Estimated by a model fitted to DFT

{"formula": "Y2O3", "sg": "Ia-3", "case": "migration of interstitial nitrogen, bixbyite, charge -1", "xc": "ML-predicted r2SCAN", "migration barrier [eV]": 1.6}
{"formula": "zinc-blende ZnS", "case": "nearest-neighbor pair of Ti in place of one Zn atom and Br at a S site", "xc": "ML-predicted HSE06", "complex binding energy for total charge +2 [eV]": -0.3}
{"formula": "monoclinic HfO2", "sg": "P21/c", "case": "nearest-neighbor pair of a Re_Hf substitution and substitutional In on the Hf sublattice", "xc": "ML-estimated HSE06", "binding energy of the -1 complex [eV]": 0.06}
{"formula": "HfZrO4", "sg": "Pc", "case": "nearest-neighbour pair of substitutional N on the O site and the Mn_i defect, an ordered alloy", "xc": "ML-HSE06", "remark": "shallow levels aren't counted", "(+4/+3) level measured from the valence band maximum [eV]": 1.51}
{"formula": "SiGe, ordered as zinc blende (the real alloy is random)", "case": "Se at a site normally held by Ge directly beside one Na atom in place of a host Si atom", "xc": "ML-estimated HSE06", "complex binding energy for total charge 0 [eV]": 2.47}
{"formula": "GeO2", "sg": "P3121", "case": "Fe migration by the interstitial mechanism, α-quartz, charge 0", "xc": "ML-estimated r2SCAN", "kinetic barrier to long-range diffusion [eV]": 0.37}
{"formula": "4H-SiC", "case": "Ga substituting for C adjacent to Mg at a site normally held by Si", "xc": "ML-estimated HSE06", "association energy for Ga_C(+1) + Mg_Si(0) → Ga_C–Mg_Si(+1) [eV]": 2.29}
{"formula": "α-Al2O3", "sg": "R-3c", "case": "interstitial F next to interstitial Li", "xc": "ML-HSE06", "remark": "shallow levels aren't counted", "transition level above valence band (+1/0) [eV]": 1.35}
{"formula": "c-BN", "case": "Mn substituting for B paired with a single Si atom replacing N at nearest-neighbour distance", "xc": "estimated HSE06", "binding energy for all-neutral constituents [eV]": 2.08}
{"formula": "α-Ge", "case": "interstitial Fe next to interstitial H", "xc": "ML-estimated HSE06", "binding energy of the pair in charge state 0 [eV]": 1.2}
{"formula": "CdTe (cadmium telluride)", "sg": "F-43m", "case": "interstitial vanadium diffusion, zinc-blende, net charge 0", "xc": "ML-DFT (r2SCAN)", "migration barrier [eV]": 0.72}
{"formula": "bixbyite In2O3", "case": "1NN complex of a single Mo atom replacing In with the Al_In substitutional defect", "xc": "ML-estimated HSE06", "E_B (neutral) [eV]": 0.01}
{"formula": "wurtzite GaN", "sg": "P63mc", "case": "nearest-neighbour configuration of C occupying one Ga site and one Cl atom in an interstitial position", "xc": "ML-HSE06", "remark": "shallow levels aren't counted", "thermodynamic +2/+1 level above the valence band [eV]": 1.66}
{"formula": "zinc-blende InP", "sg": "F-43m", "case": "nearest-neighbor pair of a F atom at an interstitial site and substitutional Y on the In sublattice", "xc": "ML-estimated HSE06", "binding energy (positive if they attract) (Fermi level at the valence band's top) [eV]": 0.37}
{"formula": "sinoite (Si2N2O)", "case": "H_i interstitial beside interstitial Cu", "xc": "surrogate HSE06", "binding energy (positive if they attract) (Cu_i(-1) + H_i(-1) → Cu_i–H_i(-2)) [eV]": -0.23}
{"formula": "anatase TiO2", "sg": "I41/amd", "case": "nearest-neighbor pair of a Cr_i interstitial and Ta replacing a Ti atom", "xc": "ML-estimated HSE06", "remark": "shallow levels aren't counted", "ε(+4/+3) measured down from the conduction band edge [eV]": 1.63}
{"formula": "diamond cubic Si", "sg": "Fd-3m", "case": "Zn_Si-Fe_i complex", "xc": "estimated HSE06", "remark": "shallow levels aren't counted", "(0/-1) level measured from the valence band maximum [eV]": 0.63}
{"formula": "HfSiO4", "sg": "I41/amd", "case": "one F atom in place of a host O atom paired with one As atom in place of a host Si atom at nearest-neighbour distance", "xc": "ML-predicted HSE06", "association energy for As_Si(-1) + F_O(+1) → As_Si–F_O(0) [eV]": 1.87}
{"formula": "2H-WS2", "case": "Al on W's site next to Cl on S's site", "xc": "ML-HSE06", "remark": "shallow levels aren't counted", "transition level above valence band (-1/-2) [eV]": 0.55}
{"formula": "zinc-blende GaAs", "sg": "F-43m", "case": "interstitial potassium beside tin at a gallium site", "xc": "estimated HSE06", "remark": "shallow levels aren't counted", "ε(+2/0) − E_V [eV]": 1.25}
{"formula": "monoclinic ZrO2", "sg": "P21/c", "case": "Te substituting for O as a nearest neighbour of Te substituting for O", "xc": "ML-predicted HSE06", "binding energy of the pair in charge state -2 [eV]": 1.05}
{"formula": "rock-salt MgO", "case": "Sc-on-Mg substitution immediately neighbouring P occupying one O site", "xc": "ML-HSE06", "binding energy of the neutral pair [eV]": 4.25}
{"formula": "β-Ga2O3", "case": "gallium atom at an interstitial site beside a Na_Ga substitution", "xc": "estimated HSE06", "remark": "shallow levels aren't counted", "energy of the +3/+2 transition above the valence band top [eV]": 0.16}
{"formula": "zinc-blende GaP", "case": "Ag at a Ga site paired with substitutional Mg on the Ga sublattice", "xc": "estimated HSE06", "remark": "shallow levels aren't counted", "0/-1 level relative to the VBM [eV]": 0.1}
{"formula": "2H-MoS2", "sg": "P63/mmc", "case": "complex of manganese at a molybdenum site and a hydrogen interstitial", "xc": "surrogate HSE06", "remark": "shallow levels aren't counted", "distance of the +1/0 level below the conduction band [eV]": 1.3}
{"formula": "LaAlO3", "sg": "R-3c", "case": "0 state of interstitially diffusing W, rhombohedral", "xc": "ML-predicted HSE06", "diffusion barrier [eV]": 1.58}
{"formula": "InGaZnO4", "sg": "P2/m", "case": "Na at an In site paired with substitutional Y on the Ga sublattice, an ordered alloy", "xc": "ML-estimated HSE06", "charge-neutral pair binding energy [eV]": 0.27}
{"formula": "cubic ZnSe", "case": "complex of Cl on the Se site and an O atom at an interstitial site", "xc": "ML-predicted HSE06", "binding energy for Cl_Se(+1) + O_i(0) → Cl_Se–O_i(+1) [eV]": 0.29}
{"formula": "fcc Ir", "case": "P_Ir–V_Ir pair", "xc": "ML-estimated r2SCAN", "energy barrier for diffusion (excluding formation) [eV]": 1.59}
{"formula": "ZnTe", "sg": "F-43m", "case": "He migration by the interstitial mechanism, zinc-blende, charge 0", "xc": "ML-estimated HSE06", "kinetic barrier to long-range diffusion [eV]": 0.65}
{"formula": "β-Si3N4", "case": "B_Si-V_Si complex", "xc": "ML-predicted HSE06", "complex binding energy for total charge +1 [eV]": 1.69}
{"formula": "wurtzite ZnO", "case": "Re on Zn's site next to interstitial Zn", "xc": "ML-HSE06", "binding energy (positive if they attract) (Re_Zn(+1) + Zn_i(+2) → Re_Zn–Zn_i(+3)) [eV]": -0.78}